Crystal, Symmetry, System, Method, Remark, Result
orthorhombic CsKGa2O4, "Pbca, no. 61", -, ML-r2SCAN+rVV10, -, electron effective mass m* 0.37 m₀
TiV6Fe2, C2/m, "Fe and Ti on each other's sites, charge: 0", ML-r²SCAN, -, formation energy of a pair of neighbouring anti-site defects 0.28 eV
"titanium-antimony-selenium glass (16 at.% Ti, 55 at.% Sb and 29 at.% Se)", -, -, ML-r2SCAN+rVV10, a learned potential made the glass, density ρ 5.55 g/cc
interface of Si0.28125Ge0.71875 with Ge grown on Si0.75Ge0.25(001), -, -, ML-HSE06 + spin-orbit coupling, this method failed a lab check, valence-band edge of Si0.28125Ge0.71875 above that of Ge -0.30 eV